Estimated by a model fitted to DFT

Calculations on the O–Sc complex (O_Si–Sc_Si) in 4H-SiC [#186] with estimated hybrid DFT (HSE06) yield a binding energy (positive if they attract) (Fermi level at mid-gap) of 1.01 eV.